Crystal; Space group; System; Theory; Remark; Result
orthorhombic Hf₂TiRh₅; Pbam, No. 55; -; ML-r2SCAN meta-GGA; -; predicted band gap 0.00 eV
trigonal Ca₃Ho₄O₉; P31m, No. 157; -; ML-r2SCAN0; without LO-TO splitting; top optical phonon 660 cm-1
amorphous Sb30Ga10Ge13Se47; -; -; ML-r2SCAN+D3; a learned potential made the glass; formation energy -0.20 eV/atom
amorphous Fe76Ti24 oxide; -; -; ML-r2SCAN+rVV10; a learned potential made the glass; density 4.83 g/cm³
InₓAl₁₋ₓP (x = 0.5625)/In₀.₇₅Al₀.₁₂₅Ga₀.₁₂₅As₀.₈₁₂₅Sb₀.₁₈₇₅ heterojunction on a (001) GaSb substrate; -; -; ML-HSE06 + spin-orbit coupling; this method failed a lab check; hole barrier from the first layer into the second -0.42 eV
triclinic Na₃Ca₄SiBi₇; P1, No. 1; neutral missing bismuth atom, Bi-rich; ML-r2SCAN meta-GGA; -; defect formation energy 0.52 eV
orthorhombic Sr₈La₂ZnAs₈; C222₁, No. 20; missing lanthanum atom; ML-r2SCAN+rVV10 with HSE06 band edges; further charges may be stable; transition level above valence band (+1/0) 0.38 eV
non-crystalline (Y₂O₃)₀.₃₉₁(SiO₂)₀.₅₅₁(Al₂O₃)₀.₀₅₈; -; -; ML-r2SCAN meta-GGA; a learned potential made the glass; predicted gap with tail states 4.56 eV
Cr(110)/OsB₂(210) interface; -; -; ML-r2SCAN+rVV10; this method failed a lab check; work of separation 4.16 J/m²
non-crystalline In₅Te₇₄Se₂₁ (at.%); -; -; ML-r2SCAN with HSE06's shift; "a learned potential made the glass; this method failed a lab check"; predicted Tauc gap 0.58 eV
LuMgPd2Hf2; P-4m2; (210) surface; ML-r2SCAN meta-GGA; -; work function 3.69 eV
orthorhombic Ca₃Au₂Si₃; Cmcm, No. 63; (011)-oriented surface; ML-r2SCAN meta-GGA; -; work function 2.92 eV
Be₀.₆Zr₀.₄O₁.₄ in contact with InGaAs₂; -; -; ML-r2SCAN with hybrid band edges; "a learned potential made the glass; this method failed a lab check"; electron barrier 2.95 eV
cubic BaAt₂; Fm3̄m, No. 225; -; ML-r2SCAN meta-GGA; -; energy of formation -1.84 eV/atom
ML WSi₂N₄ in contact with TiN(110); -; -; ML-r2SCAN+rVV10 with HSE06 band edges; this method failed a lab check; electron barrier 0.11 eV
CrOI in bilayer form; -; -; ML-r2SCAN+rVV10; this method failed a lab check; work of separation 0.265 J/m²
non-crystalline (Al₂O₃)₀.₄₂₂(SiO₂)₀.₃₂₆(GeO₂)₀.₁₉₃(Y₂O₃)₀.₀₅₉; -; -; ML-r2SCAN meta-GGA; a learned potential made the glass; static dielectric constant 8.1
ML Bi₂Te₃ in contact with Ir(111); -; -; ML-r2SCAN+rVV10 with HSE06 band edges; this method failed a lab check; electron barrier -0.59 eV
triclinic CdGaAlSe₃S; P1, No. 1; -; ML-r2SCAN+rVV10; -; mean electron mass 0.221 m_e
non-crystalline Zr₆₂Ta₂₇Ti₄N₇ (at.%); -; -; ML-r2SCAN meta-GGA; "a learned potential made the glass; the modulus is about 15% above a fully relaxed glass's"; Young's modulus 88 GPa
non-crystalline (ZrO₂)₀.₆₀₈(Al₂O₃)₀.₁₀₅(WO₃)₀.₂₂₁(TiO₂)₀.₀₆₆; -; -; ML-r2SCAN with HSE06's shift; "a learned potential made the glass; this method failed a lab check"; predicted Tauc gap 4.23 eV
orthorhombic CaTa₂Sb₄; Cmcm, No. 63; -; ML-DD-r2SCANH with spin-orbit coupling; -; predicted band gap 0.08 eV
orthorhombic Cs₂NbBr₄F₂; Immm, No. 71; -; ML-r2SCAN+rVV10; -; predicted band gap 1.35 eV
β-(AlₓGa₁₋ₓ)₂O₃ (x = 0.375)/β-Al₁.₅In₀.₂₅Ga₀.₂₅O₃ heterojunction on a (010) β-Al₀.₂₅Ga₁.₇₅O₃ substrate; -; -; an ML model of a dielectric-dependent hybrid + spin-orbit coupling; this method failed a lab check; electron barrier from the first layer into the second 0.18 eV
monoclinic ScPO₄; P2₁, No. 4; (110)-oriented surface; ML-r2SCAN meta-GGA; -; ionization energy 7.96 eV
cubic Ni₃BiN; Pm3̄m, No. 221; (111)-oriented surface; an ML model of the study of adsorption in HSE06+D4 (starting from r2SCAN+rVV10's structures); -; adsorption energy of S by HSE06+D4 -1.54 eV
HfO₂/BaCr interface, with 2 interfacial O atoms per nm²; -; -; ML-r2SCAN meta-GGA; "a learned potential made the glass; this method failed a lab check"; effective work function 3.31 eV
LaGdZnGeS5; Pmm2; -; ML-r2SCAN meta-GGA; -; shear modulus 32.5 GPa
monoclinic Ca₅PdO₆; P2₁, No. 4; magnesium dopant on an oxygen site; ML-HSE06 hybrid DFT; further charges may be stable; transition level above valence band (0/-1) 2.34 eV
ScPt; Pm-3m; (111) surface; ML-r2SCAN meta-GGA; -; work function 3.49 eV
tetragonal Sr₂Pb₂HoCu₃O₈; P4/mmm, No. 123; -; ML-r2SCAN meta-GGA; -; mean electron mass 0.90 m_e
AlP/AlₓGa₁₋ₓP (x = 0.8125) heterojunction on a (001) GaAs substrate; -; -; ML-HSE06 + spin-orbit coupling; this method failed a lab check; hole barrier from the first layer into the second -0.12 eV